According to ML-r2SCAN+rVV10 with HSE06 band edges, H in an interstitial position in WMoS4 in P-6m2 (remark: further charges may be stable) has a (+/0) thermodynamic transition level above the valence band edge of 0.94 eV.

According to ML-r2SCAN with HSE06 band edges, H in an interstitial position in Zn3W2O9 in C2/c (remark: further charges may be stable) has a (+/0) thermodynamic transition level above the valence band edge of 3.61 eV.

At the ML-r2SCAN+rVV10 with HSE06 band edges level, an As monovacancy in AgBaAs in P-6m2 (remark: further charges may be stable) shows a (+/0) thermodynamic transition level above the valence band edge of 0.47 eV.

At the ML-HSE06 level, substitutional Cl on the O site in Zn4O(AsO4)2 in P21/c (remark: further charges may be stable) shows a (+/0) thermodynamic transition level above the valence band edge of 3.67 eV.

According to ML-r2SCAN+rVV10 with HSE06 band edges, Cd on the Sb site in RbCdSb in P4/nmm (remark: further charges may be stable) has a (+/0) thermodynamic transition level above the valence band edge of 0.29 eV.

According to ML-HSE06, a native Se interstitial in AlCrSe3 in P21/m (remark: further charges may be stable) has a (+/0) thermodynamic transition level above the valence band edge of 0.35 eV.

At the ML-r2SCAN with HSE06 band edges level, a native K interstitial in K2CdTe2 in Pbcn (remark: further charges may be stable) shows a (+/0) thermodynamic transition level above the valence band edge of 2.22 eV.

At the ML-HSE06 level, a H monovacancy in C12H11NO4 in P-1 (remark: further charges may be stable) shows a (+/0) thermodynamic transition level above the valence band edge of 0.90 eV.

At the ML-DD-RSH-CAM level, N vacancy in AlGa3N4 in P3m1 (remark: further charges may be stable) shows a (+/0) thermodynamic transition level above the valence band edge of 3.77 eV.

According to ML-HSE06, a S monovacancy in Bi4Se3S3 in Pmc21 (remark: further charges may be stable) has a (+/0) thermodynamic transition level above the valence band edge of 1.46 eV.

According to ML-DD-RSH-CAM, substitutional S on the P site in CoP2 in P21/c (remark: further charges may be stable) has a (+/0) thermodynamic transition level above the valence band edge of 0.58 eV.

According to ML-r2SCAN with HSE06 band edges, substitutional Ti on the Al site in BaAl4O7 in Pmn21 (remark: further charges may be stable) has a (+/0) thermodynamic transition level above the valence band edge of 4.84 eV.

At the ML-r2SCAN with HSE06 band edges level, substitutional Tb on the Ag site in AgZn2AlO4 in I-42m (remark: further charges may be stable; 4f levels left out) shows a (+/0) thermodynamic transition level above the valence band edge of 2.08 eV.

At the ML-HSE06 level, substitutional Si on the B site in BaGa2O(BO3)2 in R32 (remark: further charges may be stable) shows a (+/0) thermodynamic transition level above the valence band edge of 3.34 eV.

According to ML-DD-RSH-CAM, substitutional Sb on the S site in SiS3 in P21/m (remark: further charges may be stable) has a (+/0) thermodynamic transition level above the valence band edge of 1.39 eV.

At the ML-HSE06 level, Tm on Cu's site in Cu2MoS4 in P-42m (remark: further charges may be stable; 4f levels left out) shows a (+/0) thermodynamic transition level above the valence band edge of 1.42 eV.

At the ML-DD-RSH-CAM level, substitutional Ru on the Nb site in Nb2Pd3Se8 in Pbam (remark: further charges may be stable) shows a (+/0) thermodynamic transition level above the valence band edge of 0.39 eV.

At the ML-r2SCAN with HSE06 band edges level, Si on the Cd site in CdSiP2 chalcopyrite (remark: further charges may be stable) shows a (+/0) thermodynamic transition level above the valence band edge of 1.42 eV.

At the ML-HSE06 level, a native F interstitial in Ca3Cu3Mo2CF20 in P-3m1 (remark: further charges may be stable) shows a (+/0) thermodynamic transition level above the valence band edge of 0.77 eV.

At the ML-r2SCAN with HSE06 band edges level, substitutional N on the Te site in RhGeTe in Pbca (remark: further charges may be stable) shows a (+/0) thermodynamic transition level above the valence band edge of 0.18 eV.

At the ML-r2SCAN with HSE06 band edges level, substitutional La on the Ba site in double perovskite Ba2ZnMoO6 (remark: further charges may be stable) shows a (+/0) thermodynamic transition level above the valence band edge of 3.11 eV.

According to ML-HSE06, substitutional Tm on the Zn site in ZnSiN2 in Pna21 (remark: further charges may be stable; 4f levels left out) has a (+/0) thermodynamic transition level above the valence band edge of 4.70 eV.

At the ML-DD-RSH-CAM level, Cl on S's site in AuAsS4 in P-1 (remark: further charges may be stable) shows a (+/0) thermodynamic transition level above the valence band edge of 0.84 eV.

According to ML-DD-RSH-CAM, H in an interstitial position in GaAsO4 in P3121 (remark: further charges may be stable) has a (+/0) thermodynamic transition level above the valence band edge of 6.66 eV.

At the ML-DD-RSH-CAM level, substitutional Sn on the In site in AgInTeS in Cc (remark: further charges may be stable) shows a (+/0) thermodynamic transition level above the valence band edge of 1.34 eV.

At the ML-HSE06 level, F on O's site in Mg3V2O8 in R-3m (remark: further charges may be stable) shows a (+/0) thermodynamic transition level above the valence band edge of 2.66 eV.

According to ML-r2SCAN with HSE06 band edges, substitutional C on the Si site in BeSiN2 in I-42d (remark: further charges may be stable) has a (+/0) thermodynamic transition level above the valence band edge of 1.13 eV.

At the ML-HSE06 level, a native O interstitial in Na2S2O7 in P-1 (remark: further charges may be stable) shows a (+/0) thermodynamic transition level above the valence band edge of 1.51 eV.

According to ML-HSE06, substitutional Tb on the Hg site in MgHgCd2Se4 in I-42m (remark: further charges may be stable; 4f levels left out) has a (+/0) thermodynamic transition level above the valence band edge of 1.62 eV.

At the ML-r2SCAN+rVV10 with HSE06 band edges level, O on I's site in SrCa2GeI2 in C2/m (remark: further charges may be stable) shows a (+/0) thermodynamic transition level above the valence band edge of 0.24 eV.

According to ML-DD-RSH-CAM, P on Si's site in RaSiP2 in C2/c (remark: further charges may be stable) has a (+/0) thermodynamic transition level above the valence band edge of 1.50 eV.

According to ML-r2SCAN with HSE06 band edges, substitutional La on the Ba site in Ba3NF3 in P21/m (remark: further charges may be stable) has a (+/0) thermodynamic transition level above the valence band edge of 2.18 eV.